compound & symmetry & method & remark & highest optical phonon frequency at Γ [cm⁻¹] \\
\hline
Ba$_{6}$V$_{8}$In$_{3}$Co$_{6}$O$_{39}$ & Cmc2$_{1}$, No. 36 & ML-r²SCAN+U & without LO-TO splitting & 947 \\